Properties predicted by machine learning for known or invented materials (not first-principles results)

Pb(111) on CaMoO4(001) (scheelite structure) was studied in ML-r²SCAN+rVV10 (remark: this method failed a lab check), where its work of separation equals 0.32 J/m². Within ML-r²SCAN, monoclinic Cd2Te3O8 in C2/c is found to have a hole mass of 4.8 m_e. tetragonal Sr3InS4Br in I4/mcm was studied in ML-HSE, where its electronic permittivity equals 4.60. the Sr(111)/SrO-terminated SrTiO3(001) interface was studied in ML-r²SCAN+rVV10 with HSE06 band edges, where its electron barrier equals 0.09 eV. A (310) slab of α-cristobalite gallium phosphate (from the bulk band edges) was studied in ML-r²SCAN, where its ionization energy equals 9.21 eV. Within ML-HSE, a (110) slab of orthorhombic Ca2Pb2Se3S in Imm2 (from the bulk band edges) is found to have an ionization energy of 4.69 eV. Within ML-r²SCAN with HSE06 band edges, a vacancy on the P sublattice (V_P) in monoclinic Cd2Ge2AsP3 in C2 (at the chemical potential limit most favorable to the defect) (remark: further charges may be stable) is found to have a formation energy with Fermi level in mid gap of 1.62 eV. a Si channel with an a-Be0.5Zr0.5O0.91N0.39 dielectric was studied in ML-r²SCAN with hybrid band edges (remark: a learned potential made the glass; this method failed a lab check), where its electron barrier equals 1.00 eV. Within ML-r²SCAN with HSE06 band edges, TiNi3 on GaN(10-10) (remark: this method failed a lab check) is found to have an electron barrier of 0.94 eV. Ca4AgPSe2 in I4/mmm was studied in ML-HSE, where its estimated band gap equals 1.05 eV. amorphous Si0.44H0.56 (1.953 g/cc) was studied in ML-r²SCAN+rVV10 (remark: a learned potential made the glass), where its formation energy equals 0.16 eV/atom. monolayer Bi2Se3 on As(0001) was studied in ML-r²SCAN+rVV10 with HSE06 band edges (remark: this method failed a lab check), where its electron barrier equals -0.67 eV. Within ML-r²SCAN, cubic LiBa4Nb3O12 in Im-3m is found to have a hole mass of 2.58 m_e. a Pb(100) contact to monolayer MoSSe (Se side down) was studied in ML-r²SCAN+rVV10 with HSE06 band edges (remark: this method failed a lab check), where its electron barrier equals 0.64 eV. Within ML-r²SCAN+U, Ba3Sr9Mn6Fe2O28 in Amm2 is found to have a plasma frequency of 1.51 eV. Ge on Ga's site in Ga4GeO8 in C2/m was studied in ML-DD-RSH-CAM (remark: further charges may be stable), where its transition level above valence band (+1/0) equals 5.87 eV. amorphous Zr0.39Hf0.23Si0.21Y0.17O1.25N0.44 was studied in ML-r²SCAN+rVV10 (remark: a learned potential made the glass), where its density equals 5.95 g/cm³. rhombohedral Ac7LaNi6Ir2 in R-3m was studied in ML-r²SCAN, where its bulk modulus equals 48.2 GPa. Within ML-r²SCAN with HSE06 band edges, La on Ca's site in CaZnP2O7 in P-1 (in the growth that favours it most) (remark: further charges may be stable) is found to have a formation energy with Fermi level in mid gap of 0.06 eV. Within ML-HSE, a vacancy on the Ga sublattice (V_Ga) in tetragonal Ta2Ir2GaSb in I-42d (remark: further charges may be stable) is found to have a transition level above valence band (0/-1) of 0.76 eV. Within ML-HSE, the (001) surface of CuZn2(PO4)2 in C2 (from the bulk band edges) is found to have an ionization energy of 8.64 eV. Within ML-r²SCAN, Os/a-HfSiO4 (remark: a learned potential made the glass; this method failed a lab check) is found to have an effective work function of 4.71 eV. Within ML-HSE, amorphous As53S39Ga8 (remark: a learned potential made the glass) is found to have an estimated gap without tail states of 2.00 eV. Within ML-r²SCAN+rVV10, orthorhombic Ba3Sr2Li5Sb5 in Cmce (T/K = 300) is found to have an isotopically pure lattice thermal conductivity of 1.60 W/(m K).